Q: What does ML-HSE06 give for Mg2In2S5 (P-3m1)?
A: The electronic permittivity is 5.09.

Q: What does ML-r2SCAN give for ordered SrIn1.5Ga0.5As2 (P3m1)?
A: The electronic permittivity is 12.8.

Q: What does ML-r2SCAN+U and HSE06 give for ZnFeInO4 (Imma)?
A: The electronic permittivity is 4.25.

Q: What does ML-r2SCAN give for TlNCl3F3 (C2/m)?
A: The electronic permittivity by r2SCAN is 3.16.

Task: estimate the ML-HSE06 result for Cs2SiTe3 (P42/m).
Answer: electronic permittivity 4.45

Q: What does ML-HSE06, on the structure from r2SCAN+U give for Sc3FeO6 (Cmc21)?
A: The electronic permittivity is 4.37.

Q: What does ML-HSE06 give for PbMoO4 (lead molybdate) (P21/c)?
A: The electronic permittivity is 4.30.

Q: What does ML-r2SCAN and r2SCAN+rVV10 give for SrAu2GeSe3S (P1)?
A: The electronic permittivity is 7.27.

Task: estimate the ML-HSE06 result for NiW2O7 (Cc).
Answer: electronic permittivity 4.77

Task: estimate the ML-r2SCAN result for SrHgI2 (R-3m).
Answer: electronic permittivity by r2SCAN 3.63

Q: What does ML-r2SCAN give for In5As3S3 (Pmm2)?
A: The electronic permittivity by r2SCAN is 8.1.

Q: What does ML-r2SCAN and r2SCAN+rVV10 give for P2Br4 (diphosphorus tetrabromide) (P-1)?
A: The electronic permittivity is 4.10.

Task: estimate the ML-r2SCAN result for SrLa2O4 (Pnma).
Answer: electronic permittivity by r2SCAN 4.12

Q: What does ML-r2SCAN give for RbNaSnF6 (P-3)?
A: The electronic permittivity is 1.93.

Q: What does ML-r2SCAN give for NaLiZrSe3 (P21/m)?
A: The electronic permittivity is 6.77.

Q: What does ML-r2SCAN give for RbTmO2 (R-3m)?
A: The electronic permittivity is 3.48.

Task: estimate the ML-HSE06 result for BaBi2B4Se10 (P21/c).
Answer: electronic permittivity 7.85

Task: estimate the ML-HSE06 result for MgZnO2 (Pna21).
Answer: electronic permittivity 3.15

Task: estimate the ML-HSE06 result for LuLa3O6 (C2).
Answer: electronic permittivity 3.75

Task: estimate the ML-r2SCAN and r2SCAN+rVV10 result for W2MoSe6 (P-6m2).
Answer: electronic permittivity 11.7

Q: What does ML-HSE06 give for RbAg3Bi2As2S8 (Imma)?
A: The electronic permittivity is 9.5.

Task: estimate the ML-r2SCAN result for YMg2MnH8 (P-3m1).
Answer: electronic permittivity by r2SCAN 6.00

Task: estimate the ML-r2SCAN result for LiCaLaMgS4 (P-1).
Answer: electronic permittivity by r2SCAN 5.03

Q: What does ML-r2SCAN give for Lu6Hf4O17 (P2/c)?
A: The electronic permittivity by r2SCAN is 4.01.

Task: estimate the ML-r2SCANh result for CaCrO4 (calcium chromate) (P21/c).
Answer: electronic permittivity 3.39

Q: What does ML-r2SCAN give for In3B3MoPb3O15 (Pnma)?
A: The electronic permittivity is 4.25.

Task: estimate the ML-HSE06 result for SrY2O4 (strontium yttrium oxide) (Fd-3m).
Answer: electronic permittivity 3.32

Task: estimate the ML-HSE06 result for CrO3 (chromium trioxide) (Ama2).
Answer: electronic permittivity 3.51

Task: estimate the ML-r2SCAN+U and HSE06 result for Al2Zn2Mo2O9 (P-1).
Answer: electronic permittivity 4.66

Q: What does ML-r2SCAN give for BaAc2GeSe2 (P63/mmc)?
A: The electronic permittivity is 11.0.

Q: What does ML-HSE06 give for BaB5O7F3 (Cmc21)?
A: The electronic permittivity is 2.27.

Task: estimate the ML-HSE06 result for C11H16Cl2N2OPd (C2).
Answer: electronic permittivity 2.86